Values estimated by a neural network for materials that may not exist

Crystal; Space group; Theory; 450 nm reflectance [%]
Mo2AsS2; P21/m; ML-r2SCAN; 43.4